Crystal; Space group; Case; Theory; Remark; Result
Rb2CaCe2S6; C2/m; -; ML-HSE; -; predicted VBM–CBM gap 2.55 eV
monoclinic SrSnV2UO11; Pc, no. 7; -; ML-r²SCAN; -; predicted VBM–CBM gap 2.49 eV
trigonal Bi4HgSe7 (bismuth mercury selenide); P-3m1, no. 164; -; ML-r2SCAN+rVV10; -; predicted VBM–CBM gap 0.55 eV
Ge0.875Sn0.125/Si0.875Ge0.125 heterojunction, strained to Si0.5Ge0.5 (110); -; -; ML-HSE06 + SOC; this method failed a lab check; hole barrier from the first layer into the second layer 1.02 eV
rhombohedral CsAuTe (cesium gold telluride); R-3, no. 148; -; ML-HSE; -; predicted VBM–CBM gap 2.07 eV
monoclinic Zr3TiGe3O14; Cc, no. 9; -; ML-r²SCAN; without LO-TO splitting; highest Γ-point phonon frequency 851 1/cm
hexagonal Cu2Sc2Ge4O13; P-62m, no. 189; -; ML-r²SCAN; -; effective mass of holes 9.4 m₀
MgP4O11; C2/m; (001) surface; ML-r²SCAN; -; surface energy σ 0.61 J/m2